# A fitted model's guesses (not calculations)

When the (11-21) surface of CrFeCo [P3m1] is calculated with ML-DFT-r2SCAN, the workfunction is 4.2 eV.

We ran ML-DFT-r2SCAN on the Ag2BiO4(101) surface [I4_1/a, no. 88] and found that its workfunction is 5.4 eV.